Compound & Space group & System & Functional & Remark & Result \\
\hline
tetragonal GaZn$_{2}$CuSe$_{4}$ & I$\bar{4}$2m & - & ML-DFT-r2SCAN & - & electronic permittivity by r2SCAN 7.65 \\
amorphous 58TiO$_{2}$–42SiO$_{2}$ (mol%) & - & - & an ML model of a learned potential & - & density 3.15 g/cm³ \\
(211)-oriented orthorhombic Ru$_{3}$Te surface & Imma & - & ML-DFT-r2SCAN & - & surface energy 0.76 J/m² \\
rhombohedral Nb$_{4}$Ag$_{2}$O$_{11}$ & R$\bar{3}$c & - & ML-DFT-r2SCAN & - & mean lattice thermal conductivity with one isotope of each element at 300 K by the Boltzmann equation in r2SCAN 1.39 W/(m K) \\
Pm-3m LaCd(100) on Fm-3m CaF2(110), fit 2 & - & - & ML-r2SCAN+rVV10 with HSE06 band edges & this method failed a lab check & electron barrier 1.48 eV \\
amorphous As63Al19Y18 oxynitride with 6% N & - & - & ML-DFT-r2SCAN & a learned potential made the glass & estimated gap with tail states 3.33 eV \\
a-As$_{48}$Bi$_{25}$Se$_{27}$ & - & - & ML-r2SCAN with HSE06's shift & a learned potential made the glass; this method failed a lab check & estimated Tauc gap 0.89 eV \\
monoclinic MgV$_{2}$O$_{6}$ (magnesium metavanadate) & C2/m & molybdenum-on-vanadium substitution (Mo$_{\mathrm{V}}$) & an ML model of the study of a defect (r2SCAN, against HSE06's band edges) & further charges may be stable & defect's formation energy in mid-gap, under the growth that favours it -0.49 eV \\
Ni(111)/Ta-terminated Ta$_{2}$N(0001) stack & - & - & ML-r2SCAN+rVV10 & this method failed a lab check & work of separation 5.75 J/m² \\
amorphous 52SrO–48HfO$_{2}$ (mol%) & - & - & ML-r2SCAN+rVV10 & a learned potential made the glass & Young's modulus 82 GPa \\
monoclinic Ni$_{6}$Mg$_{7}$Y$_{18}$Ca & C2/c & - & ML-DFT-r2SCAN & - & plasma frequency 1.48 eV \\
monoclinic PuCaSr$_{2}$O$_{6}$ & C2/m & - & ML-DFT-r2SCAN & - & mean electron mass 19.0 electron masses \\
Ag$_{3}$Sn/AlN(0001) interface & - & - & ML-DFT-r2SCAN & - & interface energy 1.87 J/m² \\
tetragonal BeSiN$_{2}$ (beryllium silicon nitride) & P$\bar{4}$m2 & interstitial fluorine atom (F$_{\mathrm{i}}$) & an ML model of the study of a defect (r2SCAN, against HSE06's band edges) & further charges may be stable & defect's formation energy in mid-gap, under the growth that favours it 6.93 eV \\
(01$\bar{1}$)-oriented triclinic Au$_{5}$Ga$_{4}$Al$_{3}$La$_{2}$ surface & P1 & - & ML-DFT-r2SCAN & - & surface energy 1.10 J/m² \\
monoclinic Bi$_{2}$Be$_{2}$PrSr$_{2}$H$_{5}$ & P2$_{1}$ & - & ML-DFT-r2SCAN & - & mean electron mass 0.65 electron masses \\